Approximate values from a learned model for possibly hypothetical materials (not simulated directly).

Calculations on SnLa2O5 [No. 194] with ML-r2SCAN+rVV10, without spin-orbit coupling, averaged at 300 K, over all directions yield an average hole effective mass of 2.72 m0.